Estimates, from a fitted model

Columns: ML-estimated mean atomic volume [Å³]; ML-estimated Debye temperature Θ_D [K]; ML-estimated Young's modulus [GPa]; ML-estimated formation enthalpy [eV/at.]
Fe2H8Se3N2S12 is 17.61 233 23.7 -0.20
monoclinic AuC₂CsN₂ (space group C2/c) is 25.4 130 17.6 0.00
CoGe₂H₅IN is 14.87 219 29.0 -0.23
Cd₃H₄S₂O₁₁ is 11.08 319 57 -1.43
SmAsS₄ is 23.9 249 46.5 -1.03
In₂AgF₁₂ is 13.63 232 34.6 -1.83
FeK₄Te₃ClO₁₀ is 17.53 267 49.2 -1.64
SrH3C5SeO3 is 12.47 268 29.6 -0.76
Co₁.₉Mn₀.₁SnS₄ is 17.64 348 105 -0.53
Mn3Si2H12O7N4 is 9.23 464 63 -1.28
H₇C₉SBr₃O is 13.72 190 11.5 -0.05
Zn₅H₈C₂I₄V₂O₄ is 17.19 199 29.9 -0.80
orthorhombic GaH₄C₆S₂Br₄N (space group P2₁2₁2₁) is 18.54 173 13.6 -0.19
Sr₇C₄O₁₉ is 13.91 360 68 -2.43
TbH₃NCl₃ is 16.42 252 32.3 -1.47
Co₂InAsS₅ is 19.20 280 68 -0.48
LaP₂Rh₂C is 15.85 352 185 -0.86
V₅SiSn₂ is 15.42 400 188 -0.33
CeKS₄ is 25.2 251 46.0 -1.54
Cr₂Na₃P₃O₁₂ is 11.08 613 140 -2.54
PbZn₅Ho₂ is 19.78 262 109 -0.44
BaZn2Ge0.2Si1.8 is 21.0 356 109 -0.37
BaCo₁.₄Ni₀.₆As₂O₈ is 13.01 361 95 -1.84
Cd₂CN₂Cl₂ is 18.27 208 37.2 -0.51